Neither calculated nor measured, every value below is a machine-learned model's estimate of what the named method would find. Some random noise has been added.

With the ML-predicted HSE06 functional, the E<sub>bind</sub> (positive if bound) for neutral pair from neutral constituents for a Hf–Bi defect pair (Hf<sub>i</sub>–Bi<sub>Mg</sub>) in magnesium monoxide (Fm-3m) works out to 4.7 eV.
Going by ML-predicted HSE06, the full dissociation energy (cost of separating the cluster into a vacancy and individual dopants, all neutral) for a vacancy decorated with two N on adjacent substitutional sites in diamond-cubic Ge (Fd-3m) should be 3.4 eV.
For SiO₂(101) (α-cristobalite structure) coated with Co(0001), with boron at a dose of 1.1e15 cm^-2 at the boundary (remark: not checked against measurements), ML-predicted r2SCAN gives the relaxed film-substrate work of separation as 0.3 J m-2.
For the binding energy (positive if they attract) (between neutral defects) for interstitial Ag next to interstitial Zn in monoclinic ZrO2 (P21/c), the ML-predicted HSE06 value is about 0.6 eV.
With ML-predicted r2SCAN, the interface segregation energy (lowest-energy interface site minus semiconductor bulk site) for carbon at a site normally held by Si in the interfacial region of Hf₅Ge₃ (Mn5Si3 type)/SiGe(001) (remark: an idealized interface) is about -1.9 eV.
With the ML-predicted HSE06 functional, the total neutral-cluster binding energy for a vacancy whose nearest neighbours include two B and two Be in diamond-cubic germanium (Fd-3m) works out to 1.3 eV.
ML-predicted r2SCAN+rVV10 puts the interfacial work of separation (both surfaces relaxed, impurity retained by the one that binds it more strongly) for a film of Ga(010) on NiSi₂(110) (fluorite type) with fluorine at 0.50 monolayer coverage at the interface (remark: this method has passed no lab check, and failed one on pairs that react) at 1.56 J m-2.
Result for Pt on Si's site next to interstitial Al in zinc-blende SiGe (F-43m, an ordered alloy), ML-predicted HSE06 level, binding energy of the complex (neutral pair from neutral constituents, isolated defects minus complex): 2.1 eV.
The short answer is that the ML-predicted HSE06 binding energy E_b (energy released on pairing) for neutral pair from neutral constituents for a Sc interstitial defect adjacent to a B substitutional on Si in zinc blende SiGe (an ordered alloy) is 1.44 eV.
For Bi on O's site next to interstitial Cu in ceria (CeO2) (Fm-3m), the binding energy E_b for neutral pair from neutral constituents (energy released on pairing) at the ML-predicted HSE06 level of theory is 2.5 eV.
We consider an added hydrogen atom on top of the layer directly beside substitutional niobium on the W site in monolayer WSe₂, for which the ML-predicted HSE06 pair stabilization energy (energy saved by combining two neutral defects into a neutral complex) is 2.03 eV.
System: an interstitial gold atom at the buried interface of Pt-covered Ge(001) (remark: an idealized interface); functional: ML-predicted r2SCAN; interface segregation energy: -2.29 eV.
In the case of Bi(0001) in contact with AlN(101̄0) (wurtzite type) across an interface containing 4.6 magnesium atoms per square nanometre (remark: this method failed its lab check), the relaxed interfacial work of separation from ML-predicted r2SCAN+rVV10 is 1.4 J m-2.
Based on ML-predicted r2SCAN, the segregation energy (negative when the best interface site is more stable than a site inside the semiconductor) for the Cr_i defect at the junction of Au and Si(110) (remark: an idealized interface) is estimated at -1.3 eV.
The table lists the ML-predicted r2SCAN dopant segregation energy (positive if the dopant prefers the semiconductor interior to every interface site) for substitutional nitrogen at the buried interface of W₅Si₃ (W5Si3 type)-covered Si(111) (remark: an idealized interface) as -2.35 eV.
The ML-predicted HSE06 functional places the binding energy (positive if they attract) (between neutral defects) for the V(Zn)-Ti(Ga) complex in InGaZnO4 (P2/m, an ordered alloy) at about 3.0 eV.
Result for the W(110)/LaAlO₃(112̄0) (rhombohedral perovskite type) junction incorporating 3.7e14 atoms/cm² of carbon (remark: not checked against measurements), ML-predicted r2SCAN level, work of separation: 1.27 J m-2.
